{"compound": "LiZn2O3", "space_group": "P-3m1, No. 164", "method": "ML-r²SCAN+U", "hole mass [m_e]": 1.79}